# Approximate values from a learned model for known or invented materials

ML-r2SCAN+rVV10 run on Ga₂ZnSiN₄ (space group Pmn2₁), (110) surface plane finished: ionization energy = 5.80 eV
ML-r²SCAN run on interface between crystalline Mo₃VC₄ and a-Al₂O₃, interfacial oxygen 4.5 nm⁻² (remark: a learned potential made the glass; this method failed a lab check) finished: metal gate effective work function = 4.44 eV
an ML model of the study of a defect (r2SCAN+rVV10, against HSE06's band edges) run on DyK₃As₂S₈ (space group C2/c), interstitial Nd (remark: further charges may be stable) finished: energy of formation of the defect with the Fermi energy at the gap centre, in the growth limit that favours it = 3.23 eV
ML-r2SCAN with hybrid band edges run on GaN with an a-B₂Ca₂O₅ overlayer (remark: a learned potential made the glass; this method failed a lab check) finished: conduction band offset (CBO, B₂Ca₂O₅ minus GaN) = 2.67 eV
ML-r2SCAN+rVV10 run on VS₂/1L phosphorene finished: unrelaxed work of separation W_sep = 0.33 J/m2
ML-GGA-PBEsol run on Mg₁₄Cd₈Ba₁₁ (space group C2/m), (100) surface plane finished: surface energy γ = 0.52 J/m2
ML-r2SCAN, quasi-harmonic to first order run on Ni₄Ca₄Si₃ (space group Cmcm) finished: α_V/3 at 300 K (r2SCAN) = 12.9 ×10⁻⁶ K⁻¹
ML-r2SCAN+U run on MoAl₃Ti₂O₉ (space group P3₂21) finished: electron effective mass m* = 6.9 m₀